A fitted model's guesses for possibly hypothetical materials (not first-principles results)

an ML model of the study of adsorption in HSE06+D4 (starting from r²SCAN's structures) predicts that a (101)-oriented Ni<sub>47</sub>RhGe<sub>16</sub> surface (I4/mmm) has an E<sub>ads</sub>(O) from HSE06+D4 of 0.02 eV.